Machine-learning estimates for real and hypothetical materials:

We ran ML-DFT-r2SCAN on LaInGeO (P4/nmm) and found that its R(550 nm) is 48.5 %.
When BaAuSF (Cmme, orthorhombic) is calculated with ML-r²SCAN and HSE06, the largest ω_LO among the polar modes is 353 cm⁻¹.